README: all listed values are machine-learned estimates of what the stated method would give and should not be cited as calculations or measurements. Some random noise has been added.

Turning to the TaB2/Si(110) interface with the Ru interstitial (remark: an idealized interface), the surrogate r2SCAN dopant segregation energy amounts to -1.8 eV.
In this work, the best-site segregation energy (interface minus semiconductor interior) for the B_Si substitutional defect where Na (bcc) meets Si(110) (remark: an idealized interface) at the surrogate r2SCAN level is about -0.40 eV.
The surrogate r2SCAN prediction for the best-site segregation energy of a single S interstitial at the buried interface of Zr5Si3 (Mn5Si3 type)-covered Ge(110) (remark: an idealized interface) is about -2.80 eV.
Modelling an interface between Mo2C and Si(110) containing the H_i defect (remark: an idealized interface) with surrogate r2SCAN, one finds that the interfacial dopant segregation energy is -1.29 eV.
Entry for one Mg atom in place of a host Ge atom at the boundary between Ge(001) and a film of TiPt3 (remark: an idealized interface): surrogate r2SCAN dopant segregation energy (positive if the dopant prefers the semiconductor interior to every interface site) = -1.8 eV.
Within the surrogate r2SCAN approximation, the interfacial dopant segregation energy for a substitutional Sb atom at an interface site in the Rh2Ge (Co2Si type)/Si(001) stack (remark: an idealized interface) takes the value -1.4 eV.
The surrogate r2SCAN value of the best-site segregation energy (interface minus semiconductor interior) for the HfZn2/Si(110) interface with Te at a site normally held by Si (remark: an idealized interface) is -1.86 eV.
Surrogate r2SCAN predicts the segregation energy (best interface site versus semiconductor bulk, negative values favour pile-up) for C substituting for Si at an interface site in the V5Si3/SiGe(001) stack (remark: an idealized interface) to be -1.24 eV.
The short answer is that the surrogate r2SCAN segregation energy (best interface site versus semiconductor bulk, negative values favour pile-up) for C at an interstitial site sitting between the Ni3Ge film and the Si(111) surface (remark: an idealized interface) is -1.95 eV.
Result for a single B atom replacing Si at the junction of CuSe2 and Si(001) (remark: an idealized interface), surrogate r2SCAN level, bulk-to-interface segregation energy: about -0.8 eV.
Result for the F_i defect at the Ba/Si(001) interface (remark: an idealized interface), surrogate r2SCAN level, segregation energy (negative when the best interface site is more stable than a site inside the semiconductor): -4.2 eV.
The surrogate r2SCAN prediction for the segregation energy (final minus initial energy as the dopant leaves the semiconductor interior for the best interface site) of the ZrPt3/SiGe(110) interface with an extra Li atom between lattice sites (remark: an idealized interface) is about -1.2 eV.
Using surrogate r2SCAN, we find that the bulk-to-interface transfer energy (dopant energy at the best interface site minus that in the semiconductor) for Zn on a host lattice site at the boundary between Si(110) and a film of HfGe2 (C49) (remark: an idealized interface) is -2.14 eV.
